Estimates, from a fitted model

ML-estimated room-temperature thermal conductivity [W/(m K)]:
Rb2Ru0.3V0.7NCl5 | 0.56
MgSe2 (magnesium selenide) | 2.87
Mg2ZrS4 | 2.20
PdRuO3 (palladium ruthenium oxide) | 12.6
Ce0.75Pr0.25La0.88Sb | 2.26
Mg-Zn-In compound MgZn2In | 86
Ca0.36Sr0.64F2 (calcium strontium fluoride) | 3.78
cubic Hf3Ni3Sb3.76P0.24 (No. 220) | 2.71
YAlS3 | 1.64
Ba3Tm2Zn5O11 (barium thulium zinc oxide) | 1.98
YKTe2 (yttrium potassium telluride) | 2.20
Fe2Sn2Bi4Te5Se6 | 0.64
MnV2B2 (manganese vanadium boride) | 36.2
NaBeBi (P4/nmm) | 6.4
SrGeS3 | 1.20
lanthanum gallium garnet (La3Ga5O12) | 4.62